Neural-network predictions for real and hypothetical materials (not first-principles results):

ordered BaHf₀.₂₅Ti₀.₇₅O₃ (No. 160); ML-r²SCAN (remark: without LO-TO splitting); highest-frequency Γ mode without LO–TO splitting 793 cm⁻¹
RbLi₆NbO₆ (No. 166), (101̄1) facet; ML-r²SCAN; E_vac − E_VBM 3.68 eV